Surrogate-model predictions (not calculations).

Calculations on NiHf2N2 [P-3m1] with ML-DFT (r2SCAN) yield a phonon-limited resistivity at 300 K of 36.4 μΩ cm.

With ML-DFT (r2SCAN), we obtain for ZnZr3C [Cmcm] a phonon-limited resistivity at 300 K of 59 μΩ cm.

With ML-DFT (PBEsol), we obtain for Cu4Zr3Se6 [R-3m] a phonon-limited resistivity at 300 K of 86 μΩ cm.

Calculations on Ag3Cu2Ta15 [P-3m1] with ML-DFT (r2SCAN) yield a phonon-limited resistivity at 300 K of 54 μΩ cm.

Calculations on Al3Zn [I4/mmm] with ML-DFT (r2SCAN) yield a phonon-limited resistivity at 300 K of 3.71 μΩ cm.

Calculations on RhCaAs [P-62m] with ML-DFT (r2SCAN) yield a phonon-limited resistivity at 300 K of 55 μΩ cm.

Calculations on ScBi4Se7 [P-3m1] with ML-PBEsol + SOC yield a phonon-limited resistivity at 300 K of 178 μΩ cm.

With ML-DFT (r2SCAN), we obtain for Y2Mg2Au [I4/mmm] a phonon-limited resistivity at 300 K of 34.8 μΩ cm.

Calculations on SrCu5 [P6/mmm] with ML-DFT (r2SCAN) yield a phonon-limited resistivity at 300 K of 8.9 μΩ cm.

With ML-DFT (r2SCAN), we obtain for Mg3Zr2Cu4 [P-3m1] a phonon-limited resistivity at 300 K of 37.4 μΩ cm.

Calculations on Ag3TlHf5B3 [Ama2] with ML-DFT (r2SCAN) yield a phonon-limited resistivity at 300 K of 43.0 μΩ cm.

With ML-DFT (r2SCAN), we obtain for Y8As3Se4 [C2/m] a phonon-limited resistivity at 300 K of 49 μΩ cm.

With ML-DFT (PBEsol), we obtain for CoAl15 [Pm-3m] a phonon-limited resistivity at 300 K of 8.4 μΩ cm.

Calculations on Hf8C2N3 [C2/m] with ML-DFT (r2SCAN) yield a phonon-limited resistivity at 300 K of 54 μΩ cm.

Calculations on AcAs [Fm-3m] with ML-DFT (PBEsol) yield a phonon-limited resistivity at 300 K of 54 μΩ cm.

Calculations on Ti2BN [P63/mmc] with ML-DFT (r2SCAN) yield a phonon-limited resistivity at 300 K of 24.4 μΩ cm.

With ML-DFT (r2SCAN), we obtain for BiGa2Te3 [Immm] a phonon-limited resistivity at 300 K of 50 μΩ cm.

Calculations on Co2MgLa2 [P4/mbm] with ML-DFT (r2SCAN) yield a phonon-limited resistivity at 300 K of 121 μΩ cm.

With ML-DFT (r2SCAN), we obtain for GaZn2MgHf2 [P-4m2] a phonon-limited resistivity at 300 K of 27.5 μΩ cm.

Calculations on In3Ag2Sr [C2/m] with ML-DFT (r2SCAN) yield a phonon-limited resistivity at 300 K of 28.4 μΩ cm.

Calculations on Zn15Cu8Te8Pd3 [I4/mmm] with ML-PBEsol + SOC yield a phonon-limited resistivity at 300 K of 36.5 μΩ cm.

With ML-DFT (r2SCAN), we obtain for GaTi2Si [Amm2] a phonon-limited resistivity at 300 K of 22.7 μΩ cm.

With ML-PBEsol + SOC, we obtain for FeMn2Ti3 [P4/mmm] a phonon-limited resistivity at 300 K of 21.2 μΩ cm.

With ML-DFT (PBEsol), we obtain for GaFe3Te2 [P63/mmc] a phonon-limited resistivity at 300 K of 55 μΩ cm.